ML estimates.

Ge0.5Si0.5/Ge0.6875Si0.3125 interface, strained to Si0.5Ge0.5 (001) by ML-HSE06 with spin–orbit coupling (remark: this method failed a lab check) → conduction-band edge of the second layer above that of the first layer 0.12 eV
cubic Ge(SeO3)2 (space group Pa-3), hydrogen interstitial by ML-HSE06 (remark: further charges may be stable) → (0/-1) thermodynamic transition level above the valence band edge 4.15 eV
glassy Al37.4Mg3.3O59.3 by ML-r²SCAN (remark: a learned potential made the glass) → ε(0) 8.6
Sb2Te3 monolayer contacted by Ti2CCl2 by ML-r2SCAN+rVV10 with HSE06 band edges (remark: this method failed a lab check) → Schottky barrier to the conduction band 0.23 eV
triclinic Zn8Sn10Se7S21 (space group P-1) by ML-r²SCAN → G 24.9 GPa
ordered inverse spinel Zn2TiO4 by ML-r²SCAN → isotope-pure κ_ph at T = 300 K, averaged over directions (BTE, r2SCAN) 5.5 W m-1 K-1
triclinic V3Fe3Sn4 (space group P-1), (001) facet by ML-r²SCAN → surface energy per unit area 0.78 J m-2
CaHf(BO3)2 (space group R-3), O vacancy, in the growth that favours it most by ML-r2SCAN with HSE06 band edges (remark: further charges may be stable) → midgap formation energy 1.74 eV
monoclinic Sr3CdHf4O12 (space group Pm) by ML-r²SCAN → isotope-pure κ_ph at T = 300 K, averaged over directions (BTE, r2SCAN) 3.08 W m-1 K-1
glassy GaSiTeSe (atomic ratio Ga:Si:Te:Se = 45:10:24:21) by ML-r2SCAN+rVV10 (remark: a learned potential made the glass) → E-modulus 44.9 GPa
orthorhombic MgPtIn (space group Cmcm), (130) facet by ML-r²SCAN → workfunction 4.02 eV
rhombohedral HfH2Te (space group R3m) by ML-r²SCAN → hole effective mass m_h* 0.254 mₑ
glassy SeS (atomic ratio Se:S = 68:32) by ML-r2SCAN+rVV10 (remark: a learned potential made the glass) → formation energy per atom 0.10 eV/atom
trirutile MgSb2O6(001)/cubic InAs(110) junction by ML-r2SCAN+rVV10 with HSE06 band edges → valence-band edge of the film above that of the substrate -2.25 eV
Ba2NdRuO6 (space group P-1), (101) surface by ML-r²SCAN (remark: 4f levels left out) → VBM depth below vacuum 2.94 eV
triclinic Na2Cr2TiS6 (space group P-1) by ML-r²SCAN → estimated energy gap 1.08 eV